Neural-network predictions for known or invented materials.

BaAlH5 [Pbcm]; ML-HSE06 hybrid DFT; electronic polarisability 9.9 Å³ per formula unit
monoclinic BaBi2O4 [C2/m, #12]; ML-r²SCAN and r²SCAN+rVV10; electronic polarisability 17.5 Å³ per formula unit
orthorhombic GeMoO5 [Pcca, #54]; ML-HSE06 hybrid DFT; electronic polarisability 10.6 Å³ per formula unit
triclinic C10F8MnN6O4S2 [P-1, #2]; ML-r²SCAN+rVV10 and HSE06; electronic polarisability 30.0 Å³ per formula unit
monoclinic AgMg2Ga2NOF12 [Cm, #8]; ML-HSE06 hybrid DFT; electronic polarisability 16.6 Å³ per formula unit
SrPa3O7 [Pnma]; ML-HSE06 hybrid DFT; electronic polarisability 25.5 Å³ per formula unit
Li2Ba3V2O7Cl4 [C2/m]; ML-HSE06 hybrid DFT; electronic polarisability 33.3 Å³ per formula unit
Mg3PN [Pm-3m]; ML-r2SCAN meta-GGA; electronic polarisability 11.8 Å³ per formula unit
triclinic CaU3O10 [P-1, #2]; ML-r²SCAN+U and HSE06; electronic polarisability 26.4 Å³ per formula unit
VBr3 [P-1]; ML-r²SCAN+U+rVV10 and HSE06; electronic polarisability 13.5 Å³ per formula unit
TlSbS2 [C2/c]; ML-HSE06 hybrid DFT; electronic polarisability 18.8 Å³ per formula unit
rhombohedral LiCdSnP5 [R32, #155]; ML-r2SCAN meta-GGA; electronic polarisability 29.9 Å³ per formula unit
TlLiCl4 [Immm]; ML-r²SCAN and r²SCAN+rVV10; electronic polarisability 15.6 Å³ per formula unit
rhombohedral Sn16SeS31 [R3m, #160]; ML-HSE06 hybrid DFT; electronic polarisability 76 Å³ per formula unit
Mg3Al2In3Ga4N11 [P-1]; ML-HSE06 hybrid DFT; electronic polarisability 34.7 Å³ per formula unit
monoclinic Ca2Nd2Cd2O7 [C2/m, #12]; ML-HSE06 hybrid DFT; electronic polarisability 23.0 Å³ per formula unit
trigonal Sr2CaSe3 [P-3m1, #164]; ML-HSE06 hybrid DFT; electronic polarisability 23.2 Å³ per formula unit
K6LiSn3BrCl18 [Fm-3m]; ML-r²SCAN and r²SCAN+rVV10; electronic polarisability 62.0 Å³ per formula unit
triclinic Er2Mg2Si2TeO8 [P-1, #2]; ML-r²SCAN and r²SCAN+rVV10; electronic polarisability 22.9 Å³ per formula unit
monoclinic AsCa2F9 [C2, #5]; ML-r²SCAN+U and HSE06; electronic polarisability 10.0 Å³ per formula unit
monoclinic Ba2La2O2Te3 [C2/m, #12]; ML-HSE06 hybrid DFT; electronic polarisability 42.0 Å³ per formula unit
BCa5O12 [P-1]; ML-HSE06 hybrid DFT; electronic polarisability 20.1 Å³ per formula unit
tetragonal Ba3Bi2Se2O4 [I-4, #82]; ML-r²SCAN and r²SCAN+rVV10; electronic polarisability 43.3 Å³ per formula unit
orthorhombic CaTi2Se5 [Pmmn, #59]; ML-HSE06 hybrid DFT; electronic polarisability 33.8 Å³ per formula unit